Compound, Space group, Method, Plasma energy [eV]
Mg12Pd3Ru3Y4, No. 189, ML-r2SCAN, 3.02